Approximate values from a learned model for possibly hypothetical materials (not simulated directly):

We ran ML-r2SCAN+U on Al9Cd2FeCu4O26 (P-1) and found that its largest atom-resolved magnetic moment is 3.72 μB.